Machine-learning estimates, not calculations

Br on O's site next to C on O's site in alpha-quartz SiO2 in P3221 was studied in ML-HSE06, where its pairing energy (positive if bound) for neutral pair from neutral constituents equals 3.35 eV.

Within surrogate HSE06, a complex of a hydrogen interstitial and an iron interstitial in o-HfO<sub>2</sub> in #29 is found to have a pairing energy (positive if bound) for Fe<sub>i</sub> (q = 0) + H<sub>i</sub> (q = +1) -> (Fe<sub>i</sub>-H<sub>i</sub>) (q = +1) of 0.24 eV.

Within surrogate HSE06, a complex of substitutional copper on the gallium site and substitutional silver on the gallium site in zinc-blende GaAs in #216 is found to have a pairing energy (positive if bound) for n-type limit, E<sub>F</sub> = E<sub>c</sub> of -1.1 eV.

Within ML-predicted HSE06, a complex of a chlorine interstitial and substitutional magnesium on the molybdenum site in 2H-MoS<sub>2</sub> is found to have a pairing energy (positive if bound) for Mg<sub>Mo</sub> (q = -2) + Cl<sub>i</sub> (q = +1) -> (Mg<sub>Mo</sub>-Cl<sub>i</sub>) (q = -1) of 1.78 eV.

A complex of a carbon interstitial and substitutional tantalum on the hafnium site in monoclinic HfZrO<sub>4</sub> in #7 (alloy in an ordered configuration) was studied in ML-predicted HSE06, where its pairing energy (positive if bound) for Ta<sub>Hf</sub> (q = +1) + C<sub>i</sub> (q = +4) -> (Ta<sub>Hf</sub>-C<sub>i</sub>) (q = +5) equals -0.14 eV.

A complex of an iron interstitial and an iron interstitial in zircon (ZrSiO<sub>4</sub>) was studied in ML-predicted HSE06, where its pairing energy (positive if bound) for Fe<sub>i</sub> (q = 0) + Fe<sub>i</sub> (q = 0) -> (Fe<sub>i</sub>-Fe<sub>i</sub>) (q = 0) equals 0.59 eV.

A complex of substitutional silicon on the aluminum site and substitutional arsenic on the nitrogen site in w-AlN was studied in ML-HSE06, where its pairing energy (positive if bound) for As<sub>N</sub> (q = +2) + Si<sub>Al</sub> (q = +1) -> (As<sub>N</sub>-Si<sub>Al</sub>) (q = +3) equals -0.85 eV.

Within estimated HSE06, Li on Sc's site next to N on O's site in cubic Sc2O3 in Ia-3 is found to have a pairing energy (positive if bound) for Li<sub>Sc</sub> (q = -2) + N<sub>O</sub> (q = -1) -> (Li<sub>Sc</sub>-N<sub>O</sub>) (q = -3) of -0.79 eV.

Within estimated HSE06, a complex of substitutional titanium on the silicon site and substitutional silver on the silicon site in β-Si<sub>3</sub>N<sub>4</sub> is found to have a pairing energy (positive if bound) for n-type limit, E<sub>F</sub> = E<sub>c</sub> of -1.64 eV.

La on Al's site next to Mo on Al's site in α-Al2O3 in R-3c was studied in ML-HSE06, where its pairing energy (positive if bound) for neutral pair from neutral constituents equals 0.28 eV.

Within estimated HSE06, Ge on C's site next to interstitial Cr in C in Fd-3m is found to have a pairing energy (positive if bound) for Ge<sub>C</sub> (q = 0) + Cr<sub>i</sub> (q = +2) -> (Ge<sub>C</sub>-Cr<sub>i</sub>) (q = +2) of 0.4 eV.

A complex of substitutional tungsten on the zirconium site and substitutional magnesium on the zirconium site in monoclinic ZrO<sub>2</sub> was studied in ML-estimated HSE06, where its pairing energy (positive if bound) for Mg<sub>Zr</sub> (q = -2) + W<sub>Zr</sub> (q = -1) -> (Mg<sub>Zr</sub>-W<sub>Zr</sub>) (q = -3) equals -0.25 eV.

Cl on Si's site next to Ru on C's site in 4H-SiC in P63mc was studied in ML-predicted HSE06, where its pairing energy (positive if bound) for E<sub>F</sub> = E<sub>v</sub> + E<sub>g</sub>/2 equals 2.15 eV.

A complex of substitutional strontium on the tin site and substitutional phosphorus on the tin site in romarchite (SnO) was studied in ML-estimated HSE06, where its pairing energy (positive if bound) for P<sub>Sn</sub> (q = -1) + Sr<sub>Sn</sub> (q = 0) -> (P<sub>Sn</sub>-Sr<sub>Sn</sub>) (q = -1) equals 0.45 eV.

Within estimated HSE06, a vacancy of O next to interstitial Cu in anatase TiO2 in I41/amd is found to have a pairing energy (positive if bound) for neutral pair from neutral constituents of 0.18 eV.

A complex of a beryllium interstitial and a missing indium atom in zinc-blende InP in #216 was studied in ML-estimated HSE06, where its pairing energy (positive if bound) for v<sub>In</sub> (q = -3) + Be<sub>i</sub> (q = +2) -> (v<sub>In</sub>-Be<sub>i</sub>) (q = -1) equals 3.4 eV.